Estimates, from a fitted model

Columns: ML-estimated energy gap [electron volts]; ML-estimated atomic volume [Å³ per atom]
BAs0.98P0.02 = 1.80 13.66
Ga6P = 0.94 20.3
Fm-3m Li2S0.7O0.3 = 4.57 12.97
Na12SiGe4Te2S14 = 2.68 23.7
ZnSi0.23Sn0.77P2 = 1.83 21.8
Cs3Sb0.31Bi1.69Br9 = 2.52 38.4
Pt0.9Fe0.1Se3 = 0.83 21.7
Lu0.99Eu0.01NbO4 = 4.99 11.93
Eu2BiP3O12 = 2.98 12.78
Tl1.5Rb0.5Zn3S4 = 2.48 23.3
Ni0.9212Zn0.0188Ge0.85Bi1.99Te5 = 0.17 28.7
K2Mn0.6Ba0.4P2S6 = 2.76 25.6
ZnIn2Se3.33Te0.67 = 1.72 27.9
Li3CrF6 = 4.54 10.13
Tl2AgPSe4 = 1.69 26.6
P4/nmm ZnFBiSe2 = 0.97 21.5
Ge(Hg2Se3)2 = 0.95 26.4
SrScCuSe3 = 1.71 22.6
MgGa5Al5O16 = 6.25 9.66
Lu2Ga2SnBr6O4 = 3.43 23.8
Fddd K2NbAgSe4 = 2.14 30.4
Bi2Te0.21Se2.79 = 0.38 28.7
CeSmS3 = 1.31 23.5
Sn0.7Mn0.3S2 = 1.72 21.8